All values below are estimates from a machine-learned model of what the named method would give, not calculations or measurements. Some random noise has been added.

Note on WSe2 monolayer with an empty Se lattice site sitting right next to the Te_Se substitutional defect: binding energy (cost of moving the two defects far apart, all species neutral) with ML-HSE06 is 0.9 eV.
Q: What is the ML-HSE06 pair binding energy (neutral defects, isolated defects minus complex) for a substitutional selenium impurity at the oxygen site next to a vacant oxygen site in A-lanthanum(III) oxide? A: 0.3 eV.
The ML-HSE06 functional places the binding energy (positive if they attract) (between neutral defects) for a tungsten interstitial neighboring a tantalum interstitial in ordered Hf0.5Zr0.5O2 (Pc, No. 7, chemically ordered alloy) at 1.1 eV.
For the nickel-boron pair (Ni_i–B_i) in rutile (TiO2), the ML-HSE06 association energy (neutral defects, positive = bound) is -0.3 eV.
In the case of a complex of a calcium-on-silicon substitution and an yttrium-on-zirconium substitution in tetragonal ZrSiO₄ (I4₁/amd, no. 141), the binding energy of the complex (neutral defects, positive = bound) from ML-HSE06 is 0.4 eV.
For the (Co_{Ga} + Cu_{i}) complex in wurtzite GaN (P63mc, no. 186), the ML-HSE06 pairing energy (positive = bound) for neutral pair from neutral constituents is 1.6 eV.
